ML-DFT-r2SCAN gives Na3Y(SiO3)3 (Ama2) an ε_inf of 2.57.

ML-HSE06, on the structure from r²SCANh predicts that orthorhombic CdBaSe2 (Pmc2_1, No. 26) has an optical dielectric constant ε∞ calculated with HSE06 of 5.75.

ML-r²SCAN and HSE06 gives tetragonal AgGa5ZrSe4S6 (P-42m, No. 111) an ε_inf of 5.76.

ML-DFT-r2SCAN gives orthorhombic Ba3As4Pt2O14 (P2_12_12_1, No. 19) an optical dielectric constant calculated with r2SCAN of 3.50.

ML-r²SCAN+U and HSE06 predicts that NiPdO2F2 (P2/c) has an ε_inf of 5.38.

ML-DFT-HSE06 gives triclinic HfSr4N4 (P-1, No. 2) an ε_inf of 5.28.

ML-DFT-r2SCAN gives rhombohedral Bi2BrClO2 (R-3m, No. 166) an optical dielectric constant calculated with r2SCAN of 5.40.

ML-DFT-HSE06 predicts that Ni2V4MoO15 (P-1) has an ε_inf of 4.89.

ML-HSE06, on the structure from r²SCAN+U gives triclinic Ni2Tl3RbGe2O8 (P-1, No. 2) an ε_inf of 3.88.

ML-DFT-r2SCAN predicts that Lu2Te2O7 (P2/c) has an optical dielectric constant calculated with r2SCAN of 4.25.

ML-DFT-HSE06 gives trigonal Al2Cd3Se6 (P31m, No. 157) an ε_inf of 5.62.

ML-HSE06, on the structure from r²SCAN+U predicts that C2H8NO2P (P21/c) has an optical dielectric constant ε∞ calculated with HSE06 of 2.38.

ML-HSE06, on the structure from r²SCAN gives orthorhombic Gd3AsO7 (Pnma, No. 62) an ε_inf of 3.94.

ML-r²SCAN and r²SCAN+rVV10 predicts that orthorhombic TaAg3Se4 (Pnma, No. 62) has an ε_inf of 6.48.

ML-r²SCANh predicts that monoclinic TiCaO2F2 (Pc, No. 7) has an ε_inf of 3.57.

ML-DFT-HSE06 gives orthorhombic Ta2Ba2O7 (Cmcm, No. 63) an ε_inf of 4.03.